Formula & Symmetry & System & Theory & Remark & Result \\
\hline
CaZn5 & P6/mmm & - & ML-r2SCAN & without LO-TO splitting & highest zone-center phonon 234 cm⁻¹ \\
Sc2AlO4 & Fd-3m & - & ML-r2SCAN, quasi-harmonic to first order & - & mean linear thermal expansion at 300 K by r2SCAN 8.1 10⁻⁶/K \\
Ge2TeS4 (100) surface & I4/m & from the bulk band edges & ML-HSE06 & - & ionization energy 6.44 eV \\
Sn3Se2SO12 & P1 & - & ML-HSE06 & - & predicted band gap 3.96 eV \\
Mg4Al2GaPd2 & I-4m2 & - & ML-r2SCAN & - & bulk modulus 77 GPa \\
amorphous As94Al6 oxynitride with 22% N & - & - & ML-r2SCAN & a learned potential made the glass & predicted gap with tail states 2.58 eV \\
CuAl on Si(111), with segregated C & - & - & ML-r2SCAN & - & interface energy 1.19 J/m² \\
I4/mcm W5Si3(100) on P42/mnm MgTa2O6(101) & - & - & ML-r2SCAN+rVV10 & this method failed a lab check & work of separation 1.43 J/m² \\